# Estimates from a network trained on simulations for real and hypothetical materials (not calculations)

With ML-r2SCAN + spin-orbit coupling, we obtain for Fr3Ag4RhAu6S8 (I4/m, tetragonal) a spin-orbit-induced spin splitting in the valence band of 0.00 meV. With ML-r²SCAN, we obtain for CaTiO3 (R-3) an electron polaron effective mass of 14.0 m0. With ML-r²SCAN, we obtain for Zn2In9 (P2/m, monoclinic) an interband part of Im ε(ω) at a photon energy of 3 eV of 4.53. Calculations on Ba2Ag7Sb (P-4m2, tetragonal) with ML-r²SCAN yield an electronic DOS g(EF) of 0.287 per eV per atom. With ML-r2SCAN+U shifted to the HSE06 gap, we obtain for Y7HfGeW7O32 (P1, triclinic) a direct absorption onset at α = 10 μm⁻¹ of 2.89 eV. With ML-HSE, we obtain for Fr4V4OF17 (I4/mmm) an estimated direct gap Eg^dir of 3.16 eV. Calculations on Sr2Pt6GeIn (R-3m, rhombohedral) with ML-r²SCAN yield a spin-orbit-corrected cohesive energy E_coh of 4.75 eV atom⁻¹. With ML-r2SCAN shifted to the HSE06 gap + spin-orbit coupling, we obtain for K3Zn2HF6 (P-1, triclinic) a birefringence value (Δn) at λ = 589 nm of 0.0234. With ML-HSE, we obtain for Cs4SiBr6 (R-3c, rhombohedral) an estimated direct gap Eg^dir of 4.30 eV. Calculations on LuIr4Ge4 (I41/acd, tetragonal) with ML-r²SCAN yield an interband part of Im ε(ω) at a photon energy of 0.5 eV of 34.5. Calculations on Sr2MgIr3 (P63/mmc) with ML-r²SCAN yield a solar absorptance at zero transmittance of 43.0 %. With ML-r2SCAN+U, we obtain for MnCoCdO6 (P312, trigonal) an electron effective mass along [001] of 4.0 m0. Calculations on MgLa2Te4 (Fd-3m) with ML-r2SCAN+rVV10 yield a Debye temperature from the mean phonon frequency of 207 K. With ML-r2SCAN shifted to the HSE06 gap, we obtain for In(OH)3 (Pmn21, orthorhombic) a birefringence value (Δn) at λ = 589 nm of 0.0167. Calculations on In6SiPW2 (P-1, triclinic) with ML-r²SCAN yield a speed of longitudinal sound waves of 3.68 km/s. With ML-r²SCAN, we obtain for Hg6AgZn5 (Immm) an interband part of Im ε(ω) at a photon energy of 1.25 eV of 24.9.